PtTe (0001) [R-3m] deposited on SrZrO3 (110) [Pm-3m], coincidence cell 4
functional: ML-r²SCAN+rVV10
dipole-induced potential shift at the interface: 0.01 eV

La6Te3PtSe2O24 (Pm-3m)
functional: ML-HSE06
optical polarizability: 57.4 Å³ per formula unit

Ho2SeS2 (C2/c)
functional: ML-r²SCAN+SOC
remark: 4f levels left out
band gap E_g including spin-orbit coupling (r2SCAN): 2.21 eV

GaCu3Sn2 (Cmmm)
functional: ML-r2SCAN
ε_2 at 1 eV excluding the intraband (Drude) term: 38.3